Estimates for ideal, clean interfaces

According to surrogate r2SCAN+rVV10, a film of tetragonal titanium trialuminide (001) on cubic barium zirconate (100) (remark: this method failed a lab check: work of separation) has a W$_{sep}$ of 1.53 J/m^2.
At the surrogate r2SCAN+rVV10 level, a film of tetragonal niobium arsenide (001) on rhombohedral RbDyO$_{2}$(0001) (remark: this method failed a lab check: work of separation) shows a W$_{sep}$ of 0.32 J/m^2.
At the surrogate r2SCAN+rVV10 level, a film of cubic potassium hexachloroplatinate (100) on tetragonal potassium tetrafluoroaluminate (001) shows a W$_{sep}$ of 0.22 J/m^2.
According to surrogate r2SCAN+rVV10, a film of cubic iron(110) on cubic aluminum phosphide (100) (remark: this method failed a lab check: work of separation) has a W$_{sep}$ of 2.46 J/m^2.
At the surrogate r2SCAN+rVV10 level, a film of cubic iridium(110) on hexagonal cadmium(0001) shows a W$_{sep}$ of 3.22 J/m^2.
At the surrogate r2SCAN+rVV10 level, a film of tetragonal Sr$_{4}$As$_{2}$O(001) on monoclinic HgCdO$_{2}$(11-1) shows a W$_{sep}$ of 1.25 J/m^2.
At the surrogate r2SCAN+rVV10 level, a film of cubic strontium fluoride (111) on cubic cesium hexachloroplumbate(IV) (111) shows a W$_{sep}$ of 0.33 J/m^2.
According to surrogate r2SCAN+rVV10, a film of fluorite-type PtIn$_{2}$(111) on tetragonal tin monoxide (001) (remark: this method failed a lab check: work of separation) has a W$_{sep}$ of 0.5 J/m^2.
According to surrogate r2SCAN+rVV10, a film of NaCl-type potassium iodide (100) on cubic pyrochlore calcium pyrotantalate (100) has a W$_{sep}$ of 0.59 J/m^2.
At the surrogate r2SCAN+rVV10 level, Pm-3m TmTl(110) on Fd-3m LaNi2(110) shows a W$_{sep}$ of 2.5 J/m^2.
According to surrogate r2SCAN+rVV10, a film of antiferroelectric lead zirconate (001) on tetragonal silver aluminum sulfide (101) has a W$_{sep}$ of 1.48 J/m^2.
According to surrogate r2SCAN+rVV10, a film of D8m pentatungsten trisilicide (110) on body-centered cubic sodium(110) has a W$_{sep}$ of 1.54 J/m^2.